Approximate values from a learned model for known or invented materials:

The (001) surface of K(MnH4ON2)Cl·H2O (space group C2) (from the bulk band edges) was studied in ML-r2SCAN+rVV10, where its ionisation energy equals 4.3 eV.
Within an ML model of a dielectric-dependent hybrid+SOC, the β-Al0.25In0.25Ga1.5O3/β-Ga0.5Al1.5O3 interface (substrate: β-Ga2O3(−201)) (remark: this method failed a lab check) is found to have a VBO (β-Al0.25In0.25Ga1.5O3 − β-Al1.5Ga0.5O3) of 0.5 eV.
Within ML-r2SCAN with HSE06's shift, amorphous TiO2-HfO2-ZrO2 (molar ratio 39:33:28) (remark: a learned potential made the glass; this method failed a lab check) is found to have an estimated Tauc gap of 4.3 eV.
Within ML-HSE06+SOC, Zn0.3125Mg0.6875Te/CdSe on CdSe0.8125Te0.1875(001) (remark: this method failed a lab check) is found to have a VBO (Zn0.3125Mg0.6875Te − CdSe) of 0.4 eV.
the NbSe2/ML PtSe2 contact was studied in ML-r2SCAN+rVV10, where its unrelaxed separation energy per unit area equals 0.3 J/m².
Within ML-r2SCAN, V_C[0] in monoclinic CMo2 (space group C2/m, monoclinic) (in the carbon-rich limit) is found to have a ΔEf of 0.8 eV.
Nb2MoRu (space group P4/mmm) was studied in ML-r2SCAN, where its unscreened plasma frequency equals 5.0 eV.
monoclinic O4SbY (space group P2/c, monoclinic) was studied in ML-HSE06, where its estimated band gap equals 4.5 eV.
CsLiPuSnHgCl9 (space group P-1) was studied in ML-r2SCAN+rVV10, where its estimated band gap equals 1.0 eV.
trigonal AlCa4Ga7O16 (space group P3m1, trigonal) was studied in ML-r2SCAN, where its estimated band gap equals 3.6 eV.
orthorhombic O6PtTeZn (space group Pnma, orthorhombic) was studied in ML-r2SCAN, where its mh* equals 3 m_e.
monoclinic GeO28Se8Sr2 (space group P2_1/c, monoclinic) was studied in ML-HSE06, where its estimated band gap equals 4.7 eV.
Within ML-r2SCAN+rVV10, amorphous Si0.69Y0.25Mg0.06ON0.54 (remark: a learned potential made the glass) is found to have an elastic modulus of 124 GPa.
Within ML-HSE06, orthorhombic ordered K0.5Li0.5O (space group Cmc2_1, orthorhombic) is found to have an estimated band gap of 4.5 eV.
The (100) surface of AgBr (space group F-43m) was studied in ML-r2SCAN, where its surface energy per unit area equals 0.1 J/m².
Within ML-PBEsol, tetragonal GaLuO (space group P4_2/mmc, tetragonal) is found to have an electron-phonon resistivity at 300 K of 28 uOhm cm.
La2SiO5(100) on NdScO3(100) was studied in ML-r2SCAN+rVV10 with HSE06 band edges (remark: 4f levels left out), where its VBO (La2SiO5 − NdScO3) equals -0.2 eV.
TiAl(101) on GeO2(110) (rutile structure) was studied in ML-r2SCAN+rVV10 (remark: this method failed a lab check), where its work of separation (WoS) equals 2.3 J/m².
Within ML-HSE06, Ba2CdP2 (space group P21/c) is found to have an estimated band gap of 1.6 eV.
Within ML-r2SCAN, cubic BaO3Tc (space group Pm-3m, cubic) is found to have a me* of 0.9 m_e.
Within ML-r2SCAN, amorphous Co75B21Cr4 (remark: a learned potential made the glass; the modulus is about 15% above a fully relaxed glass's) is found to have an elastic modulus of 181 GPa.
Within ML-r2SCAN, Zn3Mn/a-HfO2 (remark: a learned potential made the glass) is found to have an unrelaxed interfacial separation energy per unit area of 0.9 J/m².
CsNaLiAlO3 (space group P1) was studied in ML-r2SCAN, where its low-frequency dielectric constant equals 9.
amorphous Sb49Te37Ga14 was studied in ML-r2SCAN with HSE06's shift (remark: a learned potential made the glass; this method failed a lab check), where its estimated Tauc gap equals 0.4 eV.
trigonal AsCaLiO4 (space group P31c, trigonal) was studied in ML-r2SCAN, where its low-frequency dielectric constant equals 8.
Ti(0001) on CeO2(111) (fluorite type) was studied in ML-r2SCAN+rVV10 with HSE06 band edges, where its n-type Schottky barrier height equals 0.7 eV.
Within ML-r2SCAN with HSE06 band edges, Al on Mg's site in MgGe2O5 (space group P-1) (remark: further charges may be stable) is found to have a (+1/0) defect level above the top of the valence band of 4.6 eV.
Within ML-r2SCAN, amorphous Al2O3–MgO–P2O5 (59.5 mol% Al2O3, 34.7 mol% MgO, 5.8 mol% P2O5) (remark: a learned potential made the glass) is found to have a static dielectric constant ε0 of 8.
Within ML-r2SCAN+rVV10, Cu3Au(111) on CaSnO3(001) (orthorhombic perovskite structure) (remark: this method failed a lab check) is found to have a work of separation (WoS) of 1.3 J/m².
monoclinic AcIrLiO5 (space group C2/c, monoclinic) was studied in ML-r2SCAN, where its me* equals 1.7 m_e.
In0.6875Al0.3125P/In0.5625Ga0.4375As0.5625P0.4375 on GaP(001) was studied in ML-HSE06+SOC (remark: this method failed a lab check), where its VBO (In0.6875Al0.3125P − In0.5625Ga0.4375As0.5625P0.4375) equals -0.5 eV.
a film of Nb3Te(111) on AgScO2(01-12) was studied in ML-r2SCAN+rVV10 with HSE06 band edges (remark: this method failed a lab check), where its n-type Schottky barrier height equals 0.9 eV.